Estimates from a network trained on simulations

Fe4Ge3O12 (I-43d), Fe(i) defect, Δμ at the growth limit of lowest defect ΔHf
functional: ML-r2SCAN with HSE06 band edges
remark: further charges may be stable
midgap formation energy: 1.33 eV

As2Se3 (R-3m), As vacancy, in the growth that favours it most
functional: ML-r2SCAN+rVV10 with HSE06 band edges
remark: further charges may be stable
midgap formation energy: -0.28 eV

AsGaSZn (R3m), Al(Zn) defect, Δμ at the growth limit of lowest defect ΔHf
functional: ML-r2SCAN with HSE06 band edges
remark: further charges may be stable
midgap formation energy: 0.38 eV

CaCd2Se3 (Cc), V(Cd) defect, Δμ at the growth limit of lowest defect ΔHf
functional: ML-r2SCAN+rVV10 with HSE06 band edges
remark: further charges may be stable
midgap formation energy: 1.91 eV

zinc orthotitanate (Imma), H(i) defect
functional: an ML model of the study of a defect (r2SCAN, against HSE06's band edges, with one trapped carrier's self-interaction removed)
remark: further charges may be stable
mid-gap defect formation energy in the most favourable chemical-potential limit: 0.18 eV

LiRhS2 (R-3m), S(Rh) defect, Δμ at the growth limit of lowest defect ΔHf
functional: ML-r2SCAN with HSE06 band edges
remark: further charges may be stable
midgap formation energy: 2.13 eV

Ca2O6PtSn (P21/c), Cl(O) defect, Δμ at the growth limit of lowest defect ΔHf
functional: ML-r2SCAN with HSE06 band edges
remark: further charges may be stable
midgap formation energy: 2.87 eV

aluminum oxyiodide (Pca21), F(O) defect
functional: an ML model of the study of a defect (r2SCAN+rVV10, against HSE06's band edges)
remark: further charges may be stable
mid-gap defect formation energy in the most favourable chemical-potential limit: 0.96 eV

gallium(III) telluride (Imm2), Ga(i) defect, Δμ at the growth limit of lowest defect ΔHf
functional: ML-r2SCAN+rVV10 with HSE06 band edges
remark: further charges may be stable
midgap formation energy: 1.70 eV

GeO9Pb3Ti2 (Cm), Ag(Pb) defect, Δμ at the growth limit of lowest defect ΔHf
functional: ML-r2SCAN with HSE06 band edges
remark: further charges may be stable
midgap formation energy: 0.37 eV

BaSnSb2S6 (P21/c), Ba on S's site, in the growth that favours it most
functional: ML-r2SCAN+rVV10 with HSE06 band edges
remark: further charges may be stable
midgap formation energy: 2.78 eV

zinc tetraphosphide (P41212), Ge(P) defect, Δμ at the growth limit of lowest defect ΔHf
functional: ML-r2SCAN with HSE06 band edges
remark: further charges may be stable
midgap formation energy: 0.44 eV

Al2AsN (I-42d), As(i) defect, Δμ at the growth limit of lowest defect ΔHf
functional: ML-r2SCAN+rVV10 with HSE06 band edges
remark: further charges may be stable
midgap formation energy: 4.99 eV

rubidium hypophosphite (Pnma), V(Rb) defect, Δμ at the growth limit of lowest defect ΔHf
functional: ML-r2SCAN+rVV10 with HSE06 band edges
remark: further charges may be stable
midgap formation energy: 0.66 eV

Cu2Se4SiSn (P3121), Co(i) defect
functional: an ML model of the study of a defect (r2SCAN+rVV10, against HSE06's band edges)
remark: further charges may be stable
mid-gap defect formation energy in the most favourable chemical-potential limit: 1.81 eV

LaSbS3 (P212121), Ni on Sb's site, in the growth that favours it most
functional: ML-r2SCAN+rVV10 with HSE06 band edges
remark: further charges may be stable
midgap formation energy: 1.04 eV